At the ML-HSE level, Cs2 F18 Se3 Tl4 in P-3m1 shows an estimated VBM–CBM gap of 5.07 eV.
According to ML-HSE, As1 S1 Se4 W2 in P2_12_12_1 has an estimated VBM–CBM gap of 1.33 eV.
According to ML-HSE, Cr1 Ir1 K1 Na1 Pu1 Se6 in C2/m has an estimated VBM–CBM gap of 1.20 eV.
At the ML-HSE level, samarium ditelluride in P4/nmm (remark: 4f levels left out) shows an estimated VBM–CBM gap of 0.00 eV.
At the ML-GW (G0W0 from r2SCAN) level, Cl1 Ho1 O4 W1 in C2/m (remark: 4f levels left out) shows an estimated VBM–CBM gap of 5.97 eV.
According to ML-HSE, Ag1 Lu1 Te4 V2 in P2_1/m has an estimated VBM–CBM gap of 1.50 eV.
At the ML-HSE level, Al1 Mg2 Na1 S4 in Pccn shows an estimated VBM–CBM gap of 4.47 eV.
At the ML-HSE level, As1 Fe3 O6 in Cm shows an estimated VBM–CBM gap of 2.79 eV.
According to ML-HSE, Cu5Te5Cl12F18 in R-3m has an estimated VBM–CBM gap of 2.42 eV.
According to ML-HSE, In1 Na1 S4 Sn1 in I-4 has an estimated VBM–CBM gap of 3.18 eV.
According to ML-HSE, Au1 O2 Sb1 in C222_1 has an estimated VBM–CBM gap of 1.83 eV.
According to ML-HSE, Au1 Co4 O8 in Cm has an estimated VBM–CBM gap of 1.58 eV.
At the ML-QSGW level, Ra6ZrO8 in Fm-3m shows an estimated VBM–CBM gap of 5.17 eV.
At the ML-HSE level, Ba4 Mg3 O15 Sm4 Zr1 in P6_3mc (remark: 4f levels left out) shows an estimated VBM–CBM gap of 4.99 eV.
According to ML-HSE, Ca2 Sb2 Zn1 in Cmc2_1 has an estimated VBM–CBM gap of 0.69 eV.
At the ML-HSE level, TlReO4 in I41/amd shows an estimated VBM–CBM gap of 4.39 eV.
According to ML-DD-r2SCANH with spin-orbit coupling, Ag1 Cs8 F48 O16 P7 in Cmmm has an estimated VBM–CBM gap of 6.59 eV.
According to ML-DD-r2SCANH, Be1 Cd4 Te5 in I-4m2 has an estimated VBM–CBM gap of 1.98 eV.
According to ML-GW (G0W0 from r2SCAN), F3 I1 O5 Zn3 in Cmmm has an estimated VBM–CBM gap of 3.13 eV.
At the ML-HSE level, ordered Na0.5Li0.5FeF4 in P6_3/m shows an estimated VBM–CBM gap of 5.04 eV.
According to ML-HSE, Bi2 La6 Sb1 Se3 in C2/m has an estimated VBM–CBM gap of 0.00 eV.
At the ML-HSE level, Bi3 La1 O20 Se7 Tm14 in R3c (remark: 4f levels left out) shows an estimated VBM–CBM gap of 2.63 eV.
At the ML-HSE level, HfGeO4 in P21/c shows an estimated VBM–CBM gap of 5.00 eV.
According to ML-HSE, Ga1 O1 Sc1 Y2 in P4/mmm has an estimated VBM–CBM gap of 0.00 eV.